Surrogate-model predictions

| compound | functional | remark | work of separation [J/m²] |
|---|---|---|---|
| Cu(100) (Fm-3m)/BeSe(110) (F-43m) stack | estimated r2SCAN+rVV10 | this method failed a lab check: work of separation | 1.04 |
| Mo2C(111) (Pbcn)/NbAs(101) (I4_1md) stack | estimated r2SCAN+rVV10 | - | 3.44 |
| P6/mmm VB2(10-11) on Pnma Ru4Si3(001) | estimated r2SCAN+rVV10 | - | 3.49 |
| GeSb2Te4(0001) (R-3m)/Tl2O(0001) (R-3m) stack | estimated r2SCAN+rVV10 | - | 0.32 |
| FePd(001) (P4/mmm)/YN(100) (Fm-3m) stack | estimated r2SCAN+rVV10 | this method failed a lab check: work of separation | 2.48 |
| C(0001) (P6_3/mmc)/Pa(110) (I4/mmm) stack | estimated r2SCAN+rVV10 | - | 0.95 |
| Hf2Ge(101) (I4/mcm)/TiH2(101) (I4/mmm) stack | estimated r2SCAN+rVV10 | - | 2.27 |
| TaN(10-10) (P-62m)/W2C(010) (Pbcn) stack | estimated r2SCAN+rVV10 | - | 5.08 |
| MgPd(110) (Pm-3m)/YPt2(110) (Fd-3m) stack | estimated r2SCAN+rVV10 | - | 2.52 |
| Pm-3m LaMg(100) on P-6m2 WC(10-10) | estimated r2SCAN+rVV10 | - | 3.92 |
| Hf5Ge3(10-10) (P6_3/mcm)/Ir(100) (Fm-3m) stack | estimated r2SCAN+rVV10 | - | 6.06 |
| F-43m InSb(100) on F-43m YNiBi(100) | estimated r2SCAN+rVV10 | - | 1.83 |
| MnTiO3(10-14) (R-3)/NaNO3(10-14) (R-3c) stack | estimated r2SCAN+rVV10 | - | 0.91 |
| P63/mmc Zr(0001) on P63/mmc AuSn(0001) | estimated r2SCAN+rVV10 | - | 3.17 |
| Nb5Si3(100) (I4/mcm)/NdPdBi(110) (F-43m) stack | estimated r2SCAN+rVV10 | this method failed a lab check: work of separation | 2.41 |
| NbN(10-11) (P-6m2)/BaMg2As2(0001) (P-3m1) stack | estimated r2SCAN+rVV10 | this method failed a lab check: work of separation | 2.24 |